Output of a DFT surrogate for possibly hypothetical materials:

## BaZr0.75Sn0.25O3/LaAl0.5Sc0.5O3 on BaTiO3(001)
an ML model of a dielectric-dependent hybrid + SOC results
remark: this method failed a lab check
electron barrier from BaZr₀.₇₅Sn₀.₂₅O₃ into LaAl₀.₅Sc₀.₅O₃: 1.01 eV

## Nb₇Ti₂N₁₀ in Pm
ML-r²SCAN results
compression modulus: 307 GPa

## ordered RbHg₀.₅Cd₀.₅F₃ in P2₁/c
ML-DD-RSH-CAM with spin-orbit coupling results
predicted band gap: 6.63 eV

## Ga₉Co₂Ca in P2₁/c
ML-PBEsol + SOC results
room-temperature resistivity: 52 μΩ·cm